Surrogate-model predictions

Task: estimate the estimated HSE06 result for a nearest-neighbor pair of F on the O site and As at an Al site in α-Al2O3 (remark: shallow levels aren't counted).
Answer: +1/-1 thermodynamic level (from VBM) 5.42 eV

Task: estimate the ML-predicted HSE06 result for the Si_Al-Zn_La pair in rhombohedral LaAlO3 (remark: shallow levels aren't counted).
Answer: thermodynamic charge transition level (+2/+1) from the valence band 0.27 eV

Q: What does ML-estimated HSE06 give for one Be atom in an interstitial position and N at an interstitial site side by side in w-AlN (remark: shallow levels aren't counted)?
A: The ε(-1/-3) − E_V is 5.6 eV.

Q: What does estimated HSE06 give for the nearest-neighbour configuration of the Cu-on-Ga substitution and a single Cl interstitial in zinc-blende GaSb [F-43m] (remark: shallow levels aren't counted)?
A: The 0/-1 charge-state transition energy above the VBM is 0.14 eV.

Q: What does ML-HSE06 give for the Hf_Ga-Ni_i complex in wurtzite GaN (remark: shallow levels aren't counted)?
A: The ε(+2/+1) − E_V is 1.26 eV.

Q: What does surrogate HSE06 give for a complex of a Fe atom occupying an In site and substitutional Sb on the Zn sublattice in InGaZnO4 [P2/m] (an ordered alloy) (remark: shallow levels aren't counted)?
A: The +3/+2 level relative to the VBM is 1.61 eV.

Task: estimate the surrogate HSE06 result for a F interstitial beside a N_O substitution in alpha-quartz GeO2 [P3121] (remark: shallow levels aren't counted).
Answer: +1/0 charge-state transition energy above the VBM 2.16 eV

Q: What does ML-HSE06 give for the F-on-Te substitution paired with a single Mg atom replacing Cd at nearest-neighbour distance in zinc-blende CdTe [F-43m] (remark: shallow levels aren't counted)?
A: The transition level above valence band (+1/-1) is 1.45 eV.

Task: estimate the ML-predicted HSE06 result for the nearest-neighbour configuration of substitutional Y on the Zr site and Cu substituting for Hf in HfZrO4 [Pc] (an ordered alloy) (remark: shallow levels aren't counted).
Answer: energy of the -3/-4 transition above the valence band top 3.07 eV

Q: What does ML-estimated HSE06 give for substitutional In on the Ga site immediately neighbouring an interstitial Fe atom in β-Ga2O3 (remark: shallow levels aren't counted)?
A: The +2/+1 level, VBM-referenced is 2.03 eV.

Task: estimate the ML-HSE06 result for one Sb atom in place of a host Sn atom adjacent to a single Sr atom replacing Sn in rutile SnO2 [P42/mnm] (remark: shallow levels aren't counted).
Answer: energy of the 0/-1 transition above the valence band top 0.9 eV

Task: estimate the ML-predicted HSE06 result for the Ag_C-Be_Si pair in 4H-SiC (remark: shallow levels aren't counted).
Answer: ε(+1/0) referenced to the valence band edge 0.63 eV